Surrogate-model predictions

RuTe₂(100) [Pa3̄] covered by HfMo₂(111) [Fd3̄m]; surrogate r²SCAN+rVV10 (remark: this method failed a lab check: work of separation); W_sep 2.88 J/m2
KMgF₃(110) [Pm3̄m] covered by InGaSb₂(100) [P4̄m2] [zincblende (110)]; surrogate r²SCAN+rVV10; W_sep 0.41 J/m2
Ni(111) [Fm3̄m] covered by HoRh(111) [Pm3̄m]; surrogate r²SCAN+rVV10; W_sep 3.45 J/m2
I4/mmm Y2BiO2(101) on R-3m Bi2Te2Se(0001); surrogate r²SCAN+rVV10 (remark: this method failed a lab check: work of separation); W_sep 0.68 J/m2
MoS₂(0001) [P6₃/mmc] covered by Li₂S(111) [Fm3̄m]; surrogate r²SCAN+rVV10; W_sep 0.28 J/m2
CaTiO₃(100)–W(110) interface; surrogate r²SCAN+rVV10 (remark: this method failed a lab check: a work of adhesion's change between two substrates); W_sep 1.96 J/m2
Fm-3m Al(100) on Cmcm SnSe(111); surrogate r²SCAN+rVV10 (remark: this method failed a lab check: work of separation); W_sep 0.88 J/m2
Pnma ZrGe(001) on P63/m Nb3Se4(10-10); surrogate r²SCAN+rVV10; W_sep 1.48 J/m2